ScMo4B6 in Cmmm by ML-r²SCAN → minimum plasma energy ħω_p 2.91 eV
CaCrMo2O8 in P1 by ML-r2SCAN+U and HSE06 → ε_0 − ε_∞ 7.4
Al2TlGe2S2Br7 in P-1 by ML-r2SCAN+rVV10 → estimated direct band gap 3.02 eV
PuLaO3 in P2_1/m, No. 11 by ML-r2SCAN shifted to the HSE06 gap → refractive index in the long-wavelength limit 2.13